Formula  Symmetry  Case  Theory  Remark  Result
Y5TaNi3Ru3  P4mm  -  ML-r²SCAN  -  energy of formation -0.35 eV/atom
Fm-3m La(111) on F-43m CdS(100)  -  -  ML-r²SCAN+rVV10 with HSE06 band edges  this method failed a lab check  electron barrier 0.11 eV
Rb2UO4  C2/c  -  ML-r²SCAN  -  hole mass 4.6 m_e
amorphous Y63Sc21Zr9Hf7 oxynitride with 62% N  -  -  ML-r²SCAN+rVV10  a learned potential made the glass  density 5.21 g/cm³
orthorhombic Mg2Pt  Ibam, #72  (110)-oriented surface  an ML model of the study of adsorption in HSE06+D4 (starting from r²SCAN's structures)  -  adsorption energy of OH by HSE06+D4 -1.62 eV
tetragonal ordered Mg3In0.75Ga0.25  P4/mmm, #123  (101)-oriented surface  ML-r²SCAN  -  work function 3.73 eV
BiV5O14  P21/c  neutral O vacancy, O-rich  ML-r²SCAN  -  defect formation energy 2.43 eV
Nd2Mo3O12  Pbcn  (100) surface  an ML model of the study of adsorption in HSE06 (starting from r²SCAN's structures)  -  adsorption energy of OH by HSE06 2.46 eV
monoclinic Mg3Si2As4  C2/c, #15  -  ML-r²SCAN  -  static permittivity 19.2
hexagonal Cr3GeC2  P6_3/mmc, #194  -  ML-r²SCAN, quasi-harmonic to first order  -  mean linear thermal expansion at 300 K by r2SCAN 9.6 10⁻⁶/K
tetragonal RbCaSb  P4/nmm, #129  (001)-oriented surface  ML-r²SCAN  -  ionization energy 2.72 eV
CuSnIrS4  Imma  -  ML-r²SCAN  -  mean electron mass 0.45 m_e
tetragonal Cs5Nd4Si4O16F  I-4, #82  -  ML-r²SCAN  without LO-TO splitting  top optical phonon 954 cm-1
orthorhombic Ba2IF3  Cmcm, #63  (172)-oriented surface, from the bulk band edges  ML-HSE  -  ionization energy 6.23 eV
Rb4ZnSb2  R-3m  Zn on Sb's site  ML-HSE  further charges may be stable  transition level above valence band (+1/0) 0.74 eV
monoclinic ordered Cs0.5K0.5Rb2BiBr6  P2_1/m, #11  -  ML-r²SCAN+rVV10  -  mean electron mass 1.20 m_e